Learned estimates of DFT results for known or invented materials (not calculations).

ML-r2SCAN+rVV10 with HSE06 band edges predicts that RbLuO2(0001) (R-3m) covered by ZnAl2O4(111) (Fd-3m) has a valence-band edge of ZnAl2O4 above that of RbLuO2 of -0.37 eV.

ML-r2SCAN+rVV10 with HSE06 band edges gives C2/m BaBiO3(111) on Pnnm CaBr2(010) a valence-band edge of BaBiO3 above that of CaBr2 of 1.32 eV.